formula; space group; functional; remark; result
CoAl(110) on a ZrN(001) substrate; -; ML-r²SCAN+rVV10; this method failed a lab check; interface separation energy 2.66 J/m²
BiScTeO6(0001) surface; #163; an ML model of the study of adsorption in HSE06+D4 (starting from r²SCAN's structures); -; ΔE_ads(NH3) at the HSE06-D4 level -1.02 eV